a-Si<sub>27</sub>Te<sub>39</sub>Se<sub>29</sub>S<sub>5</sub> was studied in ML-r2SCAN+rVV10 (remark: a learned potential made the glass), where its Young's modulus equals 14 GPa.

amorphous Ge63Te18Se19 was studied in ML-r2SCAN+rVV10 (remark: a learned potential made the glass), where its Young's modulus equals 42 GPa.

Within ML-DFT-r2SCAN, a-W<sub>57</sub>B<sub>43</sub> (remark: a learned potential made the glass; the modulus is about 15% above a fully relaxed glass's) is found to have a Young's modulus of 308 GPa.

Within ML-r2SCAN+rVV10, amorphous Zn67Zr33 oxide (remark: a learned potential made the glass) is found to have a Young's modulus of 106 GPa.

amorphous 32.6Al<sub>2</sub>O<sub>3</sub>·37.7HfO<sub>2</sub>·12.3Nb<sub>2</sub>O<sub>5</sub>·17.4SiO<sub>2</sub> was studied in ML-r2SCAN+rVV10 (remark: a learned potential made the glass), where its Young's modulus equals 124 GPa.

Nb<sub>82</sub>Ga<sub>18</sub> metallic glass was studied in ML-r2SCAN+rVV10 (remark: a learned potential made the glass), where its Young's modulus equals 119 GPa.

Within ML-r2SCAN+rVV10, amorphous Ir41Al33Ti26 oxide (remark: a learned potential made the glass) is found to have a Young's modulus of 112 GPa.

amorphous 42.1ZnO·27.4WO<sub>3</sub>·25.3GeO<sub>2</sub>·5.3In<sub>2</sub>O<sub>3</sub> was studied in ML-r2SCAN+rVV10 (remark: a learned potential made the glass), where its Young's modulus equals 62 GPa.

Within ML-r2SCAN+rVV10, amorphous 40.4WO<sub>3</sub>·30.9TiO<sub>2</sub>·22.3SiO<sub>2</sub>·6.4B<sub>2</sub>O<sub>3</sub> (remark: a learned potential made the glass) is found to have a Young's modulus of 48 GPa.

Within ML-DFT-r2SCAN, Fe<sub>41</sub>Co<sub>38</sub>B<sub>21</sub> metallic glass (remark: a learned potential made the glass; the modulus is about 15% above a fully relaxed glass's) is found to have a Young's modulus of 181 GPa.

a-Zr<sub>0.67</sub>Al<sub>0.19</sub>Sr<sub>0.1</sub>La<sub>0.04</sub>O<sub>1.53</sub>N<sub>0.17</sub> was studied in ML-r2SCAN+rVV10 (remark: a learned potential made the glass), where its Young's modulus equals 124 GPa.

a-Si<sub>0.59</sub>B<sub>0.41</sub>O<sub>0.718</sub>N<sub>0.718</sub> was studied in ML-r2SCAN+rVV10 (remark: a learned potential made the glass), where its Young's modulus equals 118 GPa.

Within ML-r2SCAN+rVV10, a-Ge<sub>23</sub>Sb<sub>55</sub>S<sub>22</sub> (remark: a learned potential made the glass) is found to have a Young's modulus of 35 GPa.

Fe<sub>63</sub>B<sub>30</sub>P<sub>7</sub> metallic glass was studied in ML-DFT-r2SCAN (remark: a learned potential made the glass; the modulus is about 15% above a fully relaxed glass's), where its Young's modulus equals 201 GPa.

amorphous Si67Bi33 oxide was studied in ML-r2SCAN+rVV10 (remark: a learned potential made the glass), where its Young's modulus equals 55 GPa.

amorphous Si49Al35Sr16 oxide was studied in ML-r2SCAN+rVV10 (remark: a learned potential made the glass), where its Young's modulus equals 76 GPa.

Within ML-DFT-r2SCAN, Fe<sub>72</sub>Ba<sub>9</sub>P<sub>19</sub> metallic glass (remark: a learned potential made the glass; the modulus is about 15% above a fully relaxed glass's) is found to have a Young's modulus of 92 GPa.

Within ML-r2SCAN+rVV10, a-As<sub>30</sub>Te<sub>42</sub>S<sub>28</sub> (remark: a learned potential made the glass) is found to have a Young's modulus of 18 GPa.

a-Ga<sub>60</sub>Se<sub>40</sub> (at.%) was studied in ML-r2SCAN+rVV10 (remark: a learned potential made the glass), where its Young's modulus equals 56 GPa.

Within ML-r2SCAN+rVV10, a-Si<sub>80</sub>C<sub>20</sub> (at.%, ρ = 2.364 g/cm³) (remark: a learned potential made the glass) is found to have a Young's modulus of 136 GPa.

amorphous Hf68Ti28Al4 oxynitride with 19% N was studied in ML-r2SCAN+rVV10 (remark: a learned potential made the glass), where its Young's modulus equals 154 GPa.

amorphous 51ZnO·20.7Al<sub>2</sub>O<sub>3</sub>·17.2In<sub>2</sub>O<sub>3</sub>·11SiO<sub>2</sub> was studied in ML-r2SCAN+rVV10 (remark: a learned potential made the glass), where its Young's modulus equals 105 GPa.

Within ML-r2SCAN+rVV10, a-(GeO<sub>2</sub>)<sub>0.55</sub>(ZrO<sub>2</sub>)<sub>0.45</sub> (remark: a learned potential made the glass) is found to have a Young's modulus of 89 GPa.

Within ML-r2SCAN+rVV10, a-Al<sub>0.7</sub>Ba<sub>0.24</sub>B<sub>0.06</sub>O<sub>1.279</sub>N<sub>0.067</sub> (remark: a learned potential made the glass) is found to have a Young's modulus of 82 GPa.

Within ML-r2SCAN+rVV10, amorphous 82ZnO·18SiO<sub>2</sub> (remark: a learned potential made the glass) is found to have a Young's modulus of 85 GPa.

Within ML-DFT-r2SCAN, amorphous Co67B28W5 (remark: a learned potential made the glass; the modulus is about 15% above a fully relaxed glass's) is found to have a Young's modulus of 207 GPa.

a-Si<sub>86</sub>N<sub>14</sub> (at.%, ρ = 2.463 g/cm³) was studied in ML-r2SCAN+rVV10 (remark: a learned potential made the glass), where its Young's modulus equals 131 GPa.

a-Sb<sub>68</sub>Te<sub>14</sub>S<sub>18</sub> was studied in ML-r2SCAN+rVV10 (remark: a learned potential made the glass), where its Young's modulus equals 27 GPa.

Within ML-DFT-r2SCAN, amorphous Si71B29 (remark: a learned potential made the glass; the modulus is about 15% above a fully relaxed glass's) is found to have a Young's modulus of 106 GPa.

Co<sub>79</sub>Hf<sub>21</sub> metallic glass was studied in ML-DFT-r2SCAN (remark: a learned potential made the glass; the modulus is about 15% above a fully relaxed glass's), where its Young's modulus equals 146 GPa.

Within ML-r2SCAN+rVV10, a-Ge<sub>30</sub>Si<sub>31</sub>Te<sub>23</sub>Se<sub>16</sub> (remark: a learned potential made the glass) is found to have a Young's modulus of 42 GPa.

a-B<sub>35</sub>C<sub>65</sub> was studied in ML-DFT-r2SCAN (remark: a learned potential made the glass; the modulus is about 15% above a fully relaxed glass's), where its Young's modulus equals 220 GPa.